43Al2O3·51.9SiO2·5.2La2O3 glass by ML-r2SCAN (remark: a learned potential made the glass) => predicted band gap (tail states included) 4.3 eV
Si (001) contacted by TiPt3 by ML-r²SCAN with HSE06 band edges (remark: this method failed a lab check) => Schottky barrier height for electrons 0.6 eV
AlTiSe3 in Pm, (11-1) surface by ML-r²SCAN+rVV10 => surface energy σ 0.4 J/m^2
GaN (10-10) contacted by Sc5Pb3 by ML-r²SCAN with HSE06 band edges (remark: this method failed a lab check) => Schottky barrier height for electrons 0.6 eV
NiTe2/1L-PdSe2 contact by ML-r²SCAN+rVV10 => unrelaxed work of adhesion 0.3 J/m^2
ZrSnW2N6 in #147, Sn/W site exchange, charge: 0 by ML-r2SCAN => close anti-site pair energy 3.2 eV
glassy Ba26.2Hf19.8O30.2N23.7 by ML-r²SCAN with HSE06's shift (remark: a learned potential made the glass; this method failed a lab check) => predicted Tauc optical gap 2.9 eV
HfLiGe2 in #99 by ML-r²SCAN, quasi-harmonic to first order => direction-averaged linear expansion coefficient αL(300 K) computed with the r2SCAN functional 14 10⁻⁶/K
P63mc BeO(11-20) on P213 RuSi(100) by ML-r²SCAN+rVV10 with HSE06 band edges => hole barrier from BeO into RuSi -4.4 eV
Li2Ta8MnAu3 in Cmme by ML-PBEsol => B0 148 GPa
Y2SiS in Cmcm, Y and Si on each other's sites, charge: 0 by ML-r2SCAN => close anti-site pair energy 5.9 eV
Mg3Ga2Se6 in #5 by ML-r²SCAN+D4 => modulus of elasticity in shear 19 GPa
Mg3SnSe (0001) in #166 by ML-r2SCAN => surface energy σ 0.4 J/m^2
TiPt2 in Fddd, (101) surface by ML-RPBE => RPBE-calculated oxygen adsorption energy ΔE_O* -0.9 eV
Cs2LiLaAs2 in Ibam by ML-r²SCAN+rVV10 => electron effective mass m* 0.7 m_0
Mg2CaS3 in Cc by ML-r²SCAN and r²SCAN+rVV10 => electronic dielectric constant 3.9
hexagonal BN (0001)/tetragonal Cu2ZnGeSe4 (001) heterojunction by ML-r²SCAN+rVV10 with HSE06 band edges => hole barrier from BN into Cu2ZnGeSe4 -2.1 eV
Pu2C3-type Y2C3 (110) covered by orthorhombic CaTiO3 (010) by ML-r²SCAN+rVV10 (remark: this method failed a lab check) => work of separation 2.3 J/m^2
R-3m Sb(0001) on I4/mmm Na3PaF8(001) by ML-r²SCAN+rVV10 with HSE06 band edges (remark: this method failed a lab check) => Schottky barrier height for electrons 2.7 eV
WB6C6N6 in R-3, (10-10) surface by ML-r2SCAN => surface energy σ 2.5 J/m^2
SrPt5Zr2 in #71 by ML-r2SCAN => B0 141 GPa
Hf3Re/a-Al2O3 gate stack, interfacial oxygen 2 nm⁻² by ML-r2SCAN (remark: a learned potential made the glass; this method failed a lab check) => metal gate effective work function 3.6 eV
CdZnTe2 (001) contacted by TaS2 by ML-r2SCAN => specific interfacial energy 0.3 J/m^2
Ca2Sn in I4/mmm by ML-r2SCAN => ΔEf -0.7 eV atom⁻¹